crystal  symmetry  theory  total magnetic moment per atom [Bohr magnetons per atom]
ScCr3Ge5  Imm2  ML-r2SCAN+rVV10  0.000